Estimated by a model fitted to DFT

crystal & symmetry & case & theory & remark & result \\
\hline
Hf0.5Zr0.5O2 in hafnia's polar orthorhombic form, with Hf and Zr in alternate (001) planes & - & Ga on Zr's site next to interstitial Be & surrogate HSE06 & - & fixed-charge binding energy (q = +2) 0.61 eV \\
monoclinic HfO2 & P21/c & F substituting for O paired with Nb replacing a Hf atom & ML-estimated HSE06 & - & binding energy for all-neutral constituents 1.45 eV \\
wurtzite AlN & - & Cl_N-Zr_Al pair & ML-HSE06 & - & Fermi-level-dependent binding energy at the conduction band's bottom 1.28 eV \\
4H-SiC & - & K_i defect paired with a single C interstitial at nearest-neighbour distance & estimated HSE06 & - & binding energy (attraction positive) for C_i(0) + K_i(+1) → C_i–K_i(+1) 0.65 eV \\
monoclinic ZrO2 & - & indium atom occupying a zirconium site paired with tungsten in place of one zirconium atom & estimated HSE06 & - & binding energy for In_Zr(-1) + W_Zr(-1) → In_Zr–W_Zr(-2) -0.11 eV \\
rhombohedral LaAlO3 & - & nearest-neighbour pair of the Ni_i defect and K occupying one La site & ML-HSE06 & shallow levels aren't counted & transition level above valence band (+1/0) 1.49 eV \\
zinc-blende SiGe & - & B-on-Ge substitution in the first coordination shell of the S_Ge substitutional defect, an ordered alloy & estimated HSE06 & shallow levels aren't counted & thermodynamic 0/-1 level above the valence band 0.98 eV \\
diamond & - & B_C-Li_i complex & ML-estimated HSE06 & - & binding energy (Fermi level at the valence band's top) 1.53 eV \\
ZnTe & F-43m & P migration by the interstitial mechanism, zinc-blende, charge +1 & ML-predicted r2SCAN & - & migration barrier 0.53 eV \\
h-BN & - & nearest-neighbor pair of a Cu interstitial and Cu at a B site & surrogate HSE06 & shallow levels aren't counted & ε(+1/0) − E_V 1.39 eV \\
romarchite (SnO) & - & Ga_O substitutional defect adjacent to substitutional S on the O site & estimated HSE06 & - & complex binding energy, Ga_O(-1) + S_O(0) → Ga_O–S_O(-1) 0.31 eV \\
hexagonal La2O3 & - & substitutional Nb on the La site and a single Hf atom replacing La on neighbouring sites & surrogate HSE06 & - & energy released by the reaction Hf_La(+1) + Nb_La(+1) → Hf_La–Nb_La(+2) 0.19 eV \\
SiO2 & - & diffusing S interstitials in charge state +2, α-quartz & ML-estimated HSE06 & - & hopping barrier for long-range diffusion 0.94 eV \\
silicon & - & first-neighbour pair formed by one Cl atom in an interstitial position and the Ga-on-Si substitution & ML-predicted HSE06 & - & binding energy (positive if they attract) (Fermi level at mid-gap) 0.76 eV \\
diamond-cubic Ge & Fd-3m & Mn on Ge's site next to interstitial Ni & surrogate HSE06 & - & binding energy (positive if they attract) (Fermi level at mid-gap) 0.37 eV \\
GaN & - & substitutional Ni on the Ga sublattice diffusing with a Ga vacancy in the -2 charge state, wurtzite & surrogate r2SCAN & - & migration barrier 2.38 eV \\
zinc-blende GaP & - & Fe on Ga's site next to a vacancy of P & ML-predicted HSE06 & shallow levels aren't counted & location of ε(0/-1) above the valence band edge 1.38 eV \\
zinc-blende ZnS & - & Be on Zn's site next to interstitial O & ML-estimated HSE06 & - & Fermi-level-dependent binding energy at mid-gap 0.53 eV \\
rutile GeO2 & - & single Ga atom replacing O with the Be_i defect as its nearest neighbour & surrogate HSE06 & - & Fermi-level-dependent binding energy at mid-gap 0.34 eV \\
wurtzite BeO & - & complex of Hf occupying one Be site and Be substituting for O at nearest-neighbour separation & ML-predicted HSE06 & - & pair binding energy at total charge 0 5.49 eV \\
orthorhombic Si2N2O & - & interstitial vanadium diffusion, singly positive & estimated r²SCAN & - & migration barrier 0.52 eV \\
tetragonal SrTiO3 & I4/mcm & N_O-Sn_Sr complex & estimated HSE06 & - & fixed-charge binding energy (q = +4) 0.49 eV \\
beta-Si3N4 & - & first-neighbour pair formed by a single Hf atom replacing Si and Fe occupying one Si site & ML-HSE06 & - & binding energy of the -3 complex -0.4 eV \\
crystalline InGaZnO4, with Ga and Zn ordered in rows & - & single Zn atom replacing Ga immediately neighbouring Ta at a site normally held by In & ML-HSE06 & - & binding energy (positive if they attract) (Ta_In(+2) + Zn_Ga(0) → Ta_In–Zn_Ga(+2)) 0.14 eV \\